Estimates, from a fitted model

ML-estimated Knoop hardness [HV]:
Nb₃AlO₉: 1100
Mn₂InB₂: 651
YPd: 170
ordered ZrSn₀.₁₂₅Si₀.₈₇₅ (#2): 1200
Co0.4Sb0.6: 717
LaAl₀.₈Si₁.₂: 500
V₀.₁₉Ti₀.₈₁C: 3300
Ce5Mg5Al12Fe4Si6 (P4/mmm): 591